# Properties predicted by machine learning for real and hypothetical materials

formula; symmetry; system; theory; remark; result
FrIF4; I4/mcm; Te on I's site, in the growth that favours it most; ML-r2SCAN with HSE06 band edges; further charges may be stable; defect formation energy with EF halfway between the VBM and CBM 0.8 eV
ZnLaAsO; P4/nmm; hydrogen interstitial, in the growth that favours it most; ML-r2SCAN with HSE06 band edges; further charges may be stable; defect formation energy with EF halfway between the VBM and CBM 1.7 eV
ZnB2C2; Cmce; carbon-site aluminum, in the growth that favours it most; ML-r2SCAN with HSE06 band edges; further charges may be stable; defect formation energy with EF halfway between the VBM and CBM 5.5 eV
tetragonal double perovskite WZnSr2O6; -; antisite zinc on the strontium sublattice, in the growth that favours it most; ML-r2SCAN with HSE06 band edges; further charges may be stable; defect formation energy with EF halfway between the VBM and CBM 2.1 eV
GaZn3AgS5; P1; sulfur-site arsenic; an ML model of the study of a defect (r2SCAN, against HSE06's band edges); further charges may be stable; mid-gap defect formation energy in the most favourable chemical-potential limit 1.0 eV
FrCdP3O9; Pnma; F on O's site, in the growth that favours it most; ML-r2SCAN with HSE06 band edges; further charges may be stable; defect formation energy with EF halfway between the VBM and CBM 0.6 eV
MgCaC2O6; Pmc21; oxygen-site fluorine, in the growth that favours it most; ML-r2SCAN with HSE06 band edges; further charges may be stable; defect formation energy with EF halfway between the VBM and CBM 2.4 eV
olivine-type Ca2SiS4; -; sulfur-site chlorine, in the growth that favours it most; ML-r2SCAN with HSE06 band edges; further charges may be stable; defect formation energy with EF halfway between the VBM and CBM 1.1 eV